Output of a DFT surrogate for possibly hypothetical materials

TiC(100) [Fm-3m] contact on PbS(111) [Fm-3m] by ML-r2SCAN+rVV10 with HSE06 band edges (remark: this method failed a lab check) -> n-type barrier height 0.4 eV
Pt6Si5(001) [P21/m] contact on InN(0001)A [P63mc] by ML-r2SCAN+rVV10 with HSE06 band edges (remark: this method failed a lab check) -> n-type barrier height -0.6 eV
Pm-3m NiAl(110) on R-3m MgAl2Se4(0001) by ML-r2SCAN+rVV10 with HSE06 band edges (remark: this method failed a lab check) -> n-type barrier height 1.1 eV
Zr3Ge(100) [P42/n] contact on V2MoO8(100) [Cmm2] by ML-r2SCAN+rVV10 with HSE06 band edges (remark: this method failed a lab check) -> n-type barrier height -0.1 eV
Y4C5(010) [Pbam] contact on Y2O3(110) [Ia-3], fit 2 by ML-r2SCAN+rVV10 with HSE06 band edges (remark: this method failed a lab check) -> n-type barrier height 1.3 eV
Pt2Si(112) [I4/mmm] contact on HfO2(010) [Pbca] by ML-r2SCAN+rVV10 with HSE06 band edges (remark: this method failed a lab check) -> n-type barrier height 2.0 eV
Cu3Al(100) [Pmmn] contact on CaSe(100) [Fm-3m] by ML-r2SCAN+rVV10 with HSE06 band edges (remark: this method failed a lab check) -> n-type barrier height 1.1 eV
MoP2(010) [Cmc21] contact on SrZn2As2(10-11) [P-3m1] by ML-r2SCAN+rVV10 with HSE06 band edges (remark: this method failed a lab check) -> n-type barrier height 0.9 eV
MoC(10-10) [P-6m2] contact on Al2TiO5(011) [Cmcm] by ML-r2SCAN+rVV10 with HSE06 band edges (remark: this method failed a lab check) -> n-type barrier height 1.3 eV
PrHg(111) [Pm-3m] contact on K2SnCl6(111) [Fm-3m] by ML-r2SCAN+rVV10 with HSE06 band edges (remark: this method failed a lab check; 4f levels left out) -> n-type barrier height -0.2 eV
Fm-3m Ni(111) on P-3m1 Ge2As2Te5(0001) by ML-r2SCAN+rVV10 with HSE06 band edges (remark: this method failed a lab check) -> n-type barrier height 0.0 eV
Ca(100) [Fm-3m] contact on AlN(10-10) [P63mc] by ML-r2SCAN+rVV10 with HSE06 band edges (remark: this method failed a lab check) -> n-type barrier height 2.5 eV